Estimated by a model fitted to DFT

Crystal  System  Functional  Result
silicon (Si)  Si self-interstitial neighboring Mg on a lattice site  ML-HSE06  Eb for Mg_Si^{-} + Si_i^{2+} → (Mg_Si–Si_i)^{+} (energy cost of separating the pair) 3.33 eV
sapphire (aluminium oxide)  antisite O on the Al sublattice neighboring Ca replacing Al  surrogate HSE06  Eb for Ca_Al^{+} + O_Al^{2+} → (Ca_Al–O_Al)^{3+} (energy cost of separating the pair) 1.31 eV